{"formula": "cubic C(110) on top of ZnO(101̄0)", "xc": "ML-r²SCAN+rVV10 with HSE06 band edges", "valence band offset of C with respect to ZnO [eV]": 0.81}
{"formula": "Ag2 Ni1 Sr8", "sg": "C2/m", "xc": "ML-DFT (r2SCAN)", "bulk elastic modulus [GPa]": 16.3}
{"formula": "Nb3C", "sg": "P21/m", "case": "(20-1) surface", "xc": "ML-DFT (r2SCAN)", "specific surface energy [J/m^2]": 2.53}
{"formula": "hexagonal CdS(101̄0) on top of ε-GaSe(0001)", "xc": "ML-r²SCAN+rVV10 with HSE06 band edges", "valence band offset of CdS with respect to GaSe [eV]": -0.82}
{"formula": "Fm-3m SrF2(110) on P42/mnm SnO2(101)", "xc": "ML-r²SCAN+rVV10", "remark": "this method failed a lab check", "interface separation energy [J/m^2]": 0.94}
{"formula": "Al3 Fe1 Hf1 Mn3 O14", "sg": "I4/mmm", "xc": "ML-DFT-PBEsol", "bulk elastic modulus [GPa]": 241}
{"formula": "(101̄7) C1 Sr2 surface", "sg": "R3̄m", "xc": "ML-DFT (LDA)", "specific surface energy [J/m^2]": 0.45}
{"formula": "I4/m Nb5Te4(100) on Pnma Ni3B(010)", "xc": "ML-r²SCAN+rVV10", "remark": "this method failed a lab check", "interface separation energy [J/m^2]": 2.06}
{"formula": "GaAs(110) on BaSiF₆(101̄0)", "xc": "ML-r²SCAN+rVV10", "remark": "this method failed a lab check", "interface separation energy [J/m^2]": 0.30}
{"formula": "NdB₆(111) on WC(101̄1), lattice match 4", "xc": "ML-r²SCAN+rVV10", "remark": "this method failed a lab check", "interface separation energy [J/m^2]": 3.07}
{"formula": "HfSiO₄ with a crystalline Cd₃Ir metal gate", "xc": "ML-DFT (r2SCAN)", "remark": "a learned potential made the glass", "unrelaxed W_sep [J/m^2]": 0.67}
{"formula": "interface of PbZr₀.₂₅Ti₀.₇₅O₃ with Ba₀.₅Sr₀.₅HfO₃ on Ba₀.₅Ca₀.₅ZrO₃(001)", "xc": "an ML model of a dielectric-dependent hybrid + spin-orbit coupling", "remark": "this method failed a lab check", "conduction band offset of Ba₀.₅Sr₀.₅HfO₃ with respect to PbZr₀.₂₅Ti₀.₇₅O₃ [eV]": 2.29}
{"formula": "(Al₂O₃)₀.₆₀₃(SiO₂)₀.₃₄₇(Y₂O₃)₀.₀₅ glass", "xc": "ML-r²SCAN with HSE06's shift", "remark": "a learned potential made the glass; this method failed a lab check", "predicted optical gap E_opt from Tauc extrapolation [eV]": 6.03}
{"formula": "Cu2 La1 O4", "sg": "I4₁/a", "xc": "ML-DD-RSH-CAM with spin-orbit coupling", "predicted band gap [eV]": 2.36}
{"formula": "(101̄) Cs5 Ni1 O4 surface", "sg": "P2₁/c", "case": "from the bulk band edges", "xc": "ML-hybrid DFT (HSE06)", "ionisation energy [eV]": 2.78}
{"formula": "Cu6 Mn4 Zn1", "sg": "I4̄2m", "xc": "ML-DFT (r2SCAN)", "shear elastic modulus [GPa]": 48.2}
{"formula": "HfNi₂Si₂ in contact with GaAs(110)", "xc": "ML-DFT (r2SCAN)", "interfacial energy [J/m^2]": 1.21}
{"formula": "amorphous SiO₂/HfO₂ gate stack with 50% Ca–50% Tm oxide dipole layer", "xc": "ML-DFT (r2SCAN)", "remark": "a learned potential made the glass; this method failed a lab check; the HfO2 is largely crystalline", "Vth shift [V]": -0.597}
{"formula": "MoZnIn", "sg": "Pmmm", "case": "neutral In vacancy, In-rich", "xc": "ML-DFT (r2SCAN)", "formation enthalpy [eV]": 1.99}
{"formula": "(001) Ag2 Hg1 Se4 Si1 surface", "sg": "I4̄2m", "xc": "ML-DFT (r2SCAN)", "specific surface energy [J/m^2]": 0.22}
{"formula": "Ag6 Be1 O4", "sg": "P6₃mc", "xc": "ML-DFT (r2SCAN)", "static relative permittivity": 12.4}
{"formula": "(31̄2̄1) Ca3 Ge3 Lu2 Mg2 Sc5 surface", "sg": "R3̄", "xc": "ML-DFT (r2SCAN)", "vacuum work function [eV]": 3.11}
{"formula": "La2Pd4AuIn3", "sg": "P-4m2", "xc": "ML-DFT (r2SCAN)", "predicted band gap [eV]": 0.00}
{"formula": "Ba4PtO6", "sg": "R-3c", "xc": "ML-DFT (r2SCAN)", "mean linear CTE at 300 K [10⁻⁶/K]": 12.7}
{"formula": "(010) Hf3 O2 Ta1 surface", "sg": "Cmcm", "xc": "ML-DFT (r2SCAN)", "vacuum work function [eV]": 3.55}
{"formula": "BaLa2Sc2O7", "sg": "P42/mnm", "case": "K on Ba's site", "xc": "ML-hybrid DFT (HSE06)", "remark": "further charges may be stable", "acceptor ionization energy (−1/0) [eV]": 0.45}
{"formula": "amorphous B72La18Sr10 oxynitride with 25% N", "xc": "ML-DFT (r2SCAN)", "remark": "a learned potential made the glass", "predicted E_gap (incl. tail states) [eV]": 3.32}
{"formula": "amorphous Hf54As5Te37Ni4", "xc": "ML-r²SCAN with HSE06's shift", "remark": "a learned potential made the glass; this method failed a lab check", "predicted optical gap E_opt from Tauc extrapolation [eV]": 2.19}
{"formula": "Y(0001)/1L-PbI₂ junction", "xc": "ML-r²SCAN+rVV10", "unrelaxed work of adhesion [J/m^2]": 3.15}
{"formula": "Mg₂TiO₄ (magnesium orthotitanate)", "sg": "Imma", "case": "(110) surface plane", "xc": "ML-r²SCAN+rVV10", "ionisation energy [eV]": 6.05}
{"formula": "ZrO₂ with a crystalline Mo₃TaN₄ metal gate, interfacial oxygen 7 nm⁻²", "xc": "ML-DFT (r2SCAN)", "remark": "a learned potential made the glass", "unrelaxed W_sep [J/m^2]": 3.87}
{"formula": "Cu5 Pd4 Sn1", "sg": "P1̄", "xc": "ML-DFT (r2SCAN)", "bare plasma frequency ωpl [eV]": 5.62}